molybdenum chromium boride MoCrB₂ (No. 109) | ML-r²SCAN | estimated VBM–CBM gap: 0.0 eV
TaNbAuZn intermetallic (No. 35) | ML-r²SCAN | G-modulus: 53 GPa
ZrGe on AlP(001) | ML-r2SCAN with HSE06 band edges (remark: this method failed a lab check) | n-type Schottky barrier height: 0.5 eV
Ca2Zn3Mo5O20 (C2/m), (221) surface | ML-r2SCAN+U+rVV10 | ionisation energy: 7.5 eV
CrB₄ (100)/Pb₂ZrTiO₆ (100) [perovskite (110)] interface | ML-r2SCAN+rVV10 (remark: this method failed a lab check) | W_sep: 2.9 J/m2
amorphous 77.3ZnO-18.4Ga₂O₃-4.3Al₂O₃ (mol%) | ML-r2SCAN+rVV10 (remark: a learned potential made the glass) | density ρ: 5.2 g cm⁻³
Au₉AgIn₉Mg₂Cs₂ (No. 59) | ML-r²SCAN | G-modulus: 15 GPa
1L-PdSe₂/1T-TaS₂ interface | ML-r2SCAN+rVV10 | Wad (unrelaxed): 0.3 J/m2
Ra4YIr3O12 (R-3m) | ML-r²SCAN | estimated VBM–CBM gap: 0.0 eV
MgZnAl intermetallic (No. 189) | ML-r²SCAN | G-modulus: 32 GPa
hafnium zirconium oxide Hf₃ZrO₈ (No. 2), hydrogen interstitial defect, optimal growth conditions for forming the defect | ML-r2SCAN with HSE06 band edges (remark: further charges may be stable) | defect formation energy E^f for a mid-gap Fermi level: 1.0 eV
(001) Ca₄BiPTe₄ surface (No. 87) | ML-r²SCAN | ionisation energy: 4.7 eV
amorphous 36.1Ta₂O₅-51.7TiO₂-12.2HfO₂ (mol%) | ML-r²SCAN (remark: a learned potential made the glass) | total dielectric constant (electronic + ionic): 22
VCoSi in contact with GaN (0001̄) | ML-r2SCAN with HSE06 band edges (remark: this method failed a lab check) | n-type Schottky barrier height: 0.9 eV
amorphous Sn₁₆Si₅Te₇₉ | an ML model of a learned potential | density ρ: 5.7 g cm⁻³
Ba2Sr2Ag3 (I213) | ML-r²SCAN | G-modulus: 9 GPa